Approximate values: calculated results with some random noise added.

System: the Si0.5Ge0.5/Si(111) heterostructure with an interfacial Ge or Si atom replaced by Al (areal density 1.95 × 10¹⁴ cm⁻²) (remark: the alloy is an ordered stand-in); functional: approximate HSE; segregation energy from bulk Si: about -0.3 eV.
The approximate HSE data give the segregation energy from bulk Ge for Zn in place of Ge or Si at the interface of Ge on Si(110) (1.59×10¹⁴ per cm²) as 0.10 eV.
Modelling interfacial F_i in Si0.75Ge0.25/Si(110) (areal density 0.6 × 10¹⁴ cm⁻²) (remark: the alloy is an ordered stand-in) with approximate r²SCAN, one finds that the segregation energy from bulk Si is -0.01 eV.
When Si in place of Al, Ga or In at the interface of In0.5Al0.5As on In0.5Ga0.5As(001) (1.44×10¹⁴ per cm²) is treated with approximate HSE, the segregation energy E_seg from the In0.5Ga0.5As interior is 0.05 eV.
For the hydrogen interstitial at the interface between In0.5Al0.5P and the In0.5Ga0.5P(001) substrate (areal density 1.55 × 10¹⁴ cm⁻²), the segregation energy E_seg from the In0.5Ga0.5P interior at the approximate r²SCAN level of theory is about 0.05 eV.
If you need the segregation energy E_seg from the In0.25Ga0.75As interior for S replacing As at the interface between In0.25Ga0.75As and the GaAs(001) substrate (areal density 1.56 × 10¹⁴ cm⁻²), approximate r²SCAN gives 0.10 eV.
For S in place of Ge or Si at the interface of Ge on Si(110) (1.59×10¹⁴ per cm²), the segregation energy from bulk Si at the approximate r²SCAN level of theory is -0.20 eV.
Evaluating the segregation energy from bulk Ge for H as an interstitial at the interface of Ge on Si(001) (1.69×10¹⁴ per cm²) with approximate HSE gives about -0.25 eV.
Within the approximate r²SCAN approximation, the segregation energy from bulk Ge for Se_Ge at the GaAs/Ge(110) heterointerface (areal density 1.46 × 10¹⁴ cm⁻²) takes the value about -0.29 eV.
Approximate HSE | the Si0.5Ge0.5/Si(001) heterostructure with an interfacial Ge or Si atom replaced by C (areal density 1.69 × 10¹⁴ cm⁻²) (remark: the alloy is an ordered stand-in) | segregation energy E_seg from the Si0.5Ge0.5 interior | -0.22 eV
Going by approximate r²SCAN, the segregation energy E_seg from the GaN interior for Mn in place of Al or Ga at the interface of AlN on GaN(0001) (2.85×10¹⁴ per cm²) (remark: a nearly equal site gives another shift) should be about 0.00 eV.
If you need the segregation energy from bulk Ge for Bi_Ge or Bi_Si at the Ge/Si0.25Ge0.75(001) heterointerface (areal density 1.59 × 10¹⁴ cm⁻²) (remark: the alloy is an ordered stand-in), approximate HSE gives about 0.0 eV.
The approximate HSE segregation energy E_seg from the In0.5Ga0.5As interior for P replacing As at the interface between In0.5Al0.5As and the In0.5Ga0.5As(001) substrate (areal density 1.44 × 10¹⁴ cm⁻²) is 0.0 eV.
Within approximate r²SCAN, the segregation energy from bulk Ge for Sn_Ge at the GaAs/Ge(110) heterointerface (areal density 1.46 × 10¹⁴ cm⁻²) comes to -0.12 eV.
The predicted segregation energy E_seg from the Si0.5Ge0.5 interior for interfacial F_i in Si0.5Ge0.5/Ge(001) (areal density 1.55 × 10¹⁴ cm⁻²) (remark: the alloy is an ordered stand-in), using approximate HSE, is about -0.1 eV.
At the approximate r²SCAN level, the segregation energy from bulk Ge for Ga replacing Ge or Si at the interface between Ge and the Si(110) substrate (areal density 1.59 × 10¹⁴ cm⁻²) is about 0.03 eV.
Approximate HSE puts the segregation energy E_seg from the In0.5Ga0.5P interior for substitutional Be on the Al, Ga or In site at the In0.5Al0.5P/In0.5Ga0.5P(001) heterointerface (areal density 1.55 × 10¹⁴ cm⁻²) at about 0.0 eV.
The approximate r²SCAN value of the segregation energy E_seg from the GaAs interior for the fluorine interstitial at the interface between Al0.25Ga0.75As and the GaAs(001) substrate (areal density 1.56 × 10¹⁴ cm⁻²) is -0.6 eV.
